Estimated by a model fitted to DFT

Compound & Symmetry & System & Theory & Result \\
\hline
fluorite CaF2 & - & nearest-neighbour configuration of the Si_F substitutional defect and one S atom in place of a host F atom & ML-estimated HSE06 & binding energy (positive if they attract) (S_F(0) + Si_F(+2) → S_F–Si_F(+2)) 4.42 eV \\
bixbyite In2O3 & Ia-3 & single Ca atom replacing In next to substitutional P on the In site & ML-estimated HSE06 & fixed-charge binding energy (q = +2) 0.91 eV \\
cubic GaSb & - & O on Sb's site next to a vacancy of Sb & ML-estimated HSE06 & binding energy evaluated at mid-gap 0.91 eV \\
4H-SiC & - & B on C's site next to Mg on Si's site & estimated HSE06 & binding energy (positive if they attract) (between neutral defects) 1.4 eV \\
2H-WSe2 & P63/mmc & nearest-neighbor pair of Si on the Se site and an As atom occupying a Se site & ML-HSE06 & binding energy of the neutral pair 0.55 eV \\
beta-Ga2O3 & C2/m & nearest-neighbor pair of copper substituting for gallium and arsenic in place of one oxygen atom & estimated HSE06 & pair binding energy (As_O(-1) + Cu_Ga(-2) → As_O–Cu_Ga(-3)) -0.39 eV \\
wurtzite ZnO & P63mc & B replacing a Zn atom next to Hf replacing a Zn atom & estimated HSE06 & binding energy (positive if they attract) (B_Zn(+1) + Hf_Zn(+2) → B_Zn–Hf_Zn(+3)) -0.59 eV \\
InGaZnO4 & P2/m & B at a site normally held by In and substitutional Zr on the Zn site on neighbouring sites, an ordered alloy & ML-estimated HSE06 & binding energy of the neutral pair 0.38 eV \\
zircon, ZrSiO4 & - & As on Zr's site next to Re on Si's site & ML-predicted HSE06 & binding energy when E_F lies at the valence band's top -0.64 eV \\
diamond cubic Si & - & platinum on the silicon site beside a Be_Si substitution & estimated HSE06 & binding energy of the 0 complex 1.93 eV \\
rock-salt MgO & - & Hf_Mg-V_O complex & ML-estimated HSE06 & equilibrium binding energy at mid-gap -0.33 eV \\
cuprite Cu2O & - & vacancy on the copper site beside a titanium atom occupying a copper site & ML-HSE06 & pair binding energy for a Fermi level at the conduction band's bottom 0.58 eV \\